Estimates, from a fitted model

# ML-estimated fundamental gap [eV]; ML-estimated atomic volume [Å³]; ML-estimated thermal conductivity [W/mK]; ML-estimated melting point [K]
Ba2As2ZnS8 = 2.64, 26, 1.09, 1108
MgCdGe2Sb4 = 0.59, 30, 3.17, 729
Cd3Te2MoS10 = 2.09, 25, 0.82, 862
BrN (P63/mmc) = 3.25, 28, 2.18, 237
V3Cu11As3O26 = 2.14, 12.0, 2.17, 1206
RbSnP = 1.00, 31, 1.82, 946
PrCu3Co4O12 = 0.11, 9.5, 6.4, 1503
GaN0.9997C0.0003 = 3.37, 11.5, 176, 2453
Ge0.22Pb0.78Se0.9S0.1 = 0.58, 28, 0.499, 1010
Ag0.5Cu1.5ZnGeO4 (I-4) = 1.84, 12.5, 1.80, 1228
Ho4Sb4Fe2O19 = 2.64, 12.2, 3.29, 1783
NbMo2O6 = 0.67, 11.2, 5.6, 1842
Y2Se0.93Te2.07 (R-3m) = 1.37, 31, 1.97, 1791
Tl3ZnAs3Pb3S13 = 1.78, 25, 0.59, 794
Al0.64In0.13Ga0.23N0.75P0.25 = 2.87, 13.2, 9.1, 1958
Al0.95Mn0.05N = 5.06, 10.5, 38.9, 2509
Sr2ZnO2Br2 = 3.55, 20, 1.83, 1270
K2PdI6 (Fm-3m) = 1.07, 38, 0.66, 638
CsYbSe0.8S1.2 = 2.44, 29, 1.25, 1492
ScNb2NO5 = 2.52, 11.3, 3.12, 1908
K2TaNaS4 (Fddd) = 3.22, 28, 1.07, 1027
InLa2S4Br = 2.53, 25, 1.09, 1508
K2BaSnSe4 (I-42d) = 2.54, 32, 0.90, 1192
Al7GaP8 = 2.47, 20, 23.4, 2102
MnZn4Se4S = 2.82, 23, 3.14, 1492
N3Nb0.3Ta0.7Zn2 = 2.62, 12.6, 5.1, 1751
NaCdP = 1.07, 22, 2.43, 1144
SrKH3 = 4.71, 19.0, 3.78, 1029
Zn0.96Sb0.04O = 3.28, 12.2, 14.7, 1946
Rb3Ba2F7 = 9.88, 22, 1.43, 1206
Tb0.08Y0.92Cl3 (C2/m) = 6.26, 31, 1.53, 981
Rb2SnBr0.6Cl5.4 (Fm-3m) = 3.88, 29, 0.72, 781